Machine-learning estimates, not calculations

BeO(10-10)/RbMnF3(100) interface by surrogate r²SCAN+rVV10 => W_sep 1.26 J/m²
Sb2Te3(0001)/Cd2GeAs4(100) interface by surrogate r²SCAN+rVV10 => W_sep 0.38 J/m²
P6/mmm YSi2(11-20) on Pbcn W2C(101) by surrogate r²SCAN+rVV10 => W_sep 3.55 J/m²
hexagonal La(0001)/TiB2(0001) interface by surrogate r²SCAN+rVV10 => W_sep 4.22 J/m²
KNdTe2(10-14)/Ba3As14(010) interface by surrogate r²SCAN+rVV10 => W_sep 0.37 J/m²
TaAs(101)/PtSn2(111) interface by surrogate r²SCAN+rVV10 => W_sep 1.44 J/m²
hexagonal C(0001)/TiGe2(001) interface by surrogate r²SCAN+rVV10 => W_sep 0.5 J/m²
BeSe(110)/Ca2Ge(011) interface by surrogate r²SCAN+rVV10 => W_sep 0.91 J/m²
Immm V3B4(001) on Pm-3m Ni3Ge(111) by surrogate r²SCAN+rVV10 => W_sep 4.33 J/m²
LaMg2(110)/Fe4N(110) interface by surrogate r²SCAN+rVV10 => W_sep 2.5 J/m²
Pd7Se4(100)/Mg2NF(101) interface by surrogate r²SCAN+rVV10 (remark: this method failed a lab check: work of separation) => W_sep 1.26 J/m²
Hf2Si(101)/Ga2Te5(101) interface by surrogate r²SCAN+rVV10 (remark: this method failed a lab check: work of separation) => W_sep 2.25 J/m²
TiGa3(112)/AlAs(110) interface by surrogate r²SCAN+rVV10 (remark: this method failed a lab check: work of separation) => W_sep 1.24 J/m²
Cu(111) on a cubic perovskite-type KMgF3(110) substrate by surrogate r²SCAN+rVV10 (remark: this method failed a lab check: a work of adhesion's change between two substrates) => W_sep 0.49 J/m²
I41md TaP(001) on I4/mcm Hf2Si(101) by surrogate r²SCAN+rVV10 => W_sep 4.68 J/m²
Pm-3m Ti3AlC(100) on Fm-3m ScAs(100) by surrogate r²SCAN+rVV10 => W_sep 2.05 J/m²
Mo2B(211)/Pa(110) interface by surrogate r²SCAN+rVV10 => W_sep 4.55 J/m²
Pn-3m SiC2N4(100) on Fm-3m PbS(100) by surrogate r²SCAN+rVV10 => W_sep 0.52 J/m²
hexagonal Co(10-10)/BAs(110) interface by surrogate r²SCAN+rVV10 (remark: this method failed a lab check: work of separation) => W_sep 2.63 J/m²
Cmcm BaPd(010) on R-3m NaHoS2(10-14) by surrogate r²SCAN+rVV10 (remark: this method failed a lab check: work of separation) => W_sep 0.8 J/m²
Cs2PtCl6(110)/CdBr2(0001) interface by surrogate r²SCAN+rVV10 => W_sep 0.14 J/m²
Al(111)/NiAl(110) interface by surrogate r²SCAN+rVV10 => W_sep 2.53 J/m²
Cu(001) on LaAlO3(10−14) (rhombohedral perovskite structure) by surrogate r²SCAN+rVV10 (remark: this method failed a lab check: a work of adhesion's change between two substrates) => W_sep 1.22 J/m²
TaTe2(20-1)/MoO3(100) interface by surrogate r²SCAN+rVV10 (remark: this method failed a lab check: work of separation) => W_sep 0.25 J/m²